# Properties predicted by machine learning

ML-r2SCAN+rVV10 with HSE06 band edges run on cubic NaF(100) on γ-Li3PO4(101) finished: valence offset (film less substrate) = -1.42 eV
ML-r2SCAN+rVV10 with HSE06 band edges run on P31c Si3N4(10-10) on Pm-3m BaSnO3(110) finished: valence offset (film less substrate) = 1.75 eV
ML-r2SCAN+rVV10 with HSE06 band edges run on R-3m RbErO2(10-11) on P-3m1 BaMg2P2(0001) (remark: 4f levels left out) finished: valence offset (film less substrate) = -2.94 eV
ML-r2SCAN+rVV10 with HSE06 band edges run on monoclinic BiO2(100) on rhombohedral Al4C3(0001) finished: valence offset (film less substrate) = -1.47 eV